Estimated by a model fitted to DFT

1. Al(001) bonded to CaMoO₄(001): estimated r2SCAN+rVV10 (remark: this method failed a lab check: a work of adhesion's change between two substrates) W_sep 0.92 J/m²
2. TaB₂(0001) [P6/mmm]/Hf₂Si(101) [I4/mcm]: estimated r2SCAN+rVV10 W_sep 4.41 J/m²
3. BaAgP(11-20) [P6₃/mmc]/GeSe(100) [Pnma]: estimated r2SCAN+rVV10 W_sep 0.81 J/m²
4. Ru₂Si(001) [Pnma]/NbB(111) [Cmcm]: estimated r2SCAN+rVV10 W_sep 4.57 J/m²